Values estimated by a neural network for real and hypothetical materials (not calculations):

Compound, Space group, Theory, Result
C₈H₇IO₃, P4₁, ML-r2SCAN + spin-orbit coupling, r2SCAN+SOC band gap 3.55 eV
YBiSbI₉, R-3, ML-r2SCAN+rVV10 shifted to the HSE06 gap, Δn(λ → ∞) 0.036
Zn6Hg4Ge5S20, P-1, ML-DFT-r2SCAN, electron polaron mass 0.269 m_0
La3AgGa12, P4/mmm, ML-DFT-r2SCAN, (ρλ)_max (worst transport axis) 40.1 ×10⁻¹⁶ Ω m²